Values estimated by a neural network for possibly hypothetical materials (not first-principles results)

ML-DFT (r2SCAN) run on Mg2Ge3O8 (Pmn21) finished: shear modulus = 83 GPa
ML-r²SCAN+rVV10 run on K2PtBr3ClF2 (P-1, triclinic) finished: estimated band gap = 1.71 eV
ML-r²SCAN+rVV10 run on BiZnF7 (Imma, orthorhombic) finished: mean electron effective mass = 0.81 m_e
an ML model of a dielectric-dependent hybrid + SOC run on NaNb0.25Ta0.75O3/KNbO3 heterojunction, pseudomorphic on LaGa0.25In0.75O3(001) (remark: this method failed a lab check) finished: electron barrier from the first layer into the second = -0.66 eV
ML-r²SCAN+rVV10 with HSE06 band edges run on AlGa3N4 (010) [Cm] [wurtzite (11-20)] on top of RbCaF3 (100) [Pm-3m] finished: valence offset (film less substrate) = 4.25 eV
ML-r²SCAN+rVV10 with HSE06 band edges run on Ga(010) on LaAlO3(10−10) (rhombohedral perovskite structure) finished: electron barrier = 1.72 eV
ML-DFT (r2SCAN) run on Pd8Ag2Ni (C2/m) finished: plasma frequency = 4.28 eV
ML-DFT (r2SCAN) run on Yb5ZnGa17Sn (P-4m2, tetragonal) finished: formation energy = -0.43 eV/atom
ML-DFT (r2SCAN) run on CaBi2SnO6 (R3, rhombohedral) finished: static dielectric constant = 30.8
ML-HSE06 + SOC run on Al0.75Ga0.25As0.5625Sb0.4375/In0.25Al0.75As on InAs(001) (remark: this method failed a lab check) finished: hole barrier from the first layer into the second = 0.28 eV
ML-DFT (r2SCAN) run on Sc8C7 (Fm-3m) finished: shear modulus = 85 GPa
ML-DFT (r2SCAN) run on Rb4PbO4 (P-1, triclinic), (101) surface plane finished: ionization energy = 3.29 eV
ML-DFT (r2SCAN) run on La10Ga3Bi3 (P-62m, hexagonal) finished: formation energy = -0.75 eV/atom
ML-r²SCAN with HSE06 band edges run on 4H-SiC (0001) contacted by Nb3Ge (remark: this method failed a lab check) finished: electron barrier = 0.95 eV
ML-r²SCAN+rVV10 run on Gd3Y9Sc3BiTe8 (Immm, orthorhombic) finished: bulk modulus = 64 GPa
ML-r²SCAN with HSE06 band edges run on C6H15Cu6NS5 (P-1, triclinic), vacant Cu site (VCu), under the most favorable growth conditions for the defect (remark: further charges may be stable) finished: formation energy with Fermi level in mid gap = -0.10 eV
ML-r²SCAN+U run on La4CuZnTe2O12 (P-1, triclinic) finished: formation energy = -2.52 eV/atom
ML-DFT (r2SCAN) run on Hf8Sc3Al2Fe2N5 (P321, trigonal), (10-11) surface plane finished: surface energy = 2.05 J/m2
ML-r²SCAN+rVV10 run on Ga4SnSb2S (I-42m) finished: formation energy = -0.22 eV/atom
ML-DFT (r2SCAN) run on TlGa26As27 (F-43m) (remark: without LO-TO splitting) finished: highest zone-center phonon frequency = 267 cm-1
ML-DFT (r2SCAN) run on LaFeHg2 (Pm, monoclinic) finished: bulk modulus = 62 GPa
ML-r²SCAN with HSE06's shift run on amorphous Hf75Co14La11 oxynitride with 47% N (remark: a learned potential made the glass; this method failed a lab check) finished: estimated Tauc gap = 3.16 eV
ML-r²SCAN+rVV10 with HSE06 band edges run on NiAl(110) on InTaO4(−111) (wolframite structure) finished: electron barrier = 1.76 eV
an ML model of a dielectric-dependent hybrid + SOC run on Bi0.5Y0.5ScO3/PbSnO3 heterojunction, pseudomorphic on BaZrO3(001) (remark: this method failed a lab check) finished: electron barrier from the first layer into the second = -1.18 eV
ML-DFT (r2SCAN) run on Ba2SrY3O6 (P4/mmm) finished: plasma frequency = 2.72 eV
ML-DFT (r2SCAN) run on Cr2NiGa (F-43m), (110) surface finished: surface energy = 1.84 J/m2
ML-r²SCAN+rVV10 run on film of SnO2 (110) [P42/mnm] on WS2 (0001) [P63/mmc] (remark: this method failed a lab check) finished: work of separation = 0.37 J/m²
ML-DFT (r2SCAN) run on a-(ZrO2)0.7(BaO)0.3 (remark: a learned potential made the glass) finished: static dielectric constant = 19.3
ML-DFT (r2SCAN) run on Tb3Cu3Bi4 (I-43d, cubic) finished: electronic permittivity = 27.7
an ML model of a dielectric-dependent hybrid + SOC run on BiSc0.75Al0.25O3/PbTi0.25Hf0.75O3 heterojunction, pseudomorphic on SrTiO3(001) (remark: this method failed a lab check) finished: electron barrier from the first layer into the second = -0.29 eV
ML-r²SCAN+rVV10 run on Zr2OS3 (P21/m), (010) surface finished: ionization energy = 6.71 eV
ML-DFT (r2SCAN) run on YAg2Al (Fm-3m) finished: estimated band gap = 0.00 eV